formula & space group & case & method & remark & defect formation energy for a midgap Fermi level, minimized over the allowed atomic chemical potentials [eV] \\
\hline
MgAl$_{2}$C$_{2}$ & P-3m1 & Al-site Si (Si$_{\mathrm{Al}}$) & an ML model of the study of a defect (r2SCAN, against HSE06's band edges) & further charges may be stable & 0.60 \\